Machine-learning estimates, not calculations

formula, functional, remark, work of separation [J/m²]
R32 Ni3S2(01-12) on I-42d CdSnP2(110), ML-predicted r2SCAN+rVV10, this method failed a lab check: work of separation, 1.38
Te2SO7(010)/Ge(100) interface, ML-predicted r2SCAN+rVV10, -, 0.45
fcc Co(111)/Hf3Si2(100) interface, ML-predicted r2SCAN+rVV10, -, 3.7
Cu(110)/MgRh2O4(110) interface, ML-predicted r2SCAN+rVV10, this method failed a lab check: work of separation, 2.85
Ti(0001)–W-terminated W2B(001) (CuAl2 structure) interface, ML-predicted r2SCAN+rVV10, "this method has passed no lab check, and failed one on pairs that react", 5.64
PdHg(110)/Li(110) interface, ML-predicted r2SCAN+rVV10, -, 2.15
P63/mmc MnBi(10-10) on Fm-3m SrCl2(110), ML-predicted r2SCAN+rVV10, this method failed a lab check: work of separation, 0.38
NaMgF3(101)/MgTe(11-20) interface, ML-predicted r2SCAN+rVV10, -, 0.69
TiAl(101)/RbTmS2(10-14) interface, ML-predicted r2SCAN+rVV10, this method failed a lab check: work of separation, 1.24
Cu(111)/K2SO4(001) interface, ML-predicted r2SCAN+rVV10, this method failed a lab check: work of separation, 0.32
TiSi2(111) [Fddd]/Al(110) interface, ML-predicted r2SCAN+rVV10, -, 2.08
NbSi2(0001)/PdF4(010) interface, ML-predicted r2SCAN+rVV10, this method failed a lab check: work of separation, 5.15
Rh(110)/RbSmO2(10-14) interface, ML-predicted r2SCAN+rVV10, this method failed a lab check: work of separation, 1.51
InTaO4(010)/BeF2(10-10) interface, ML-predicted r2SCAN+rVV10, -, 1.48
IrO2(110)/CsICl2(01-12) interface, ML-predicted r2SCAN+rVV10, this method failed a lab check: work of separation, 1.29
P63/mcm Nb5N6(10-10) on Cmcm ZrGe2(010), ML-predicted r2SCAN+rVV10, -, 3.79
Ce(001) on YVO4(110) (zircon structure), ML-predicted r2SCAN+rVV10, this method failed a lab check: a work of adhesion's change between two substrates, 1.71
Fm-3m Co2MnGa(110) on P42/mnm IrO2(100), ML-predicted r2SCAN+rVV10, -, 3.66
Ta(110)–WO3(010) (monoclinic tungsten trioxide structure) interface, ML-predicted r2SCAN+rVV10, this method failed a lab check: a work of adhesion's change between two substrates, 2.9
HfRu(100)/hexagonal La(0001) interface, ML-predicted r2SCAN+rVV10, -, 4.22
Ti3Ge(110)/Rh(110) interface, ML-predicted r2SCAN+rVV10, -, 5.17
TiO2(110) [P4_2/mnm]/cubic HfO2(110) interface, ML-predicted r2SCAN+rVV10, -, 1.52
PdS2(001)/NaErS2(10-14) interface, ML-predicted r2SCAN+rVV10, -, 0.48
Co2MnGa(110)/BiFeO3(11-20) interface, ML-predicted r2SCAN+rVV10, this method failed a lab check: work of separation, 2.14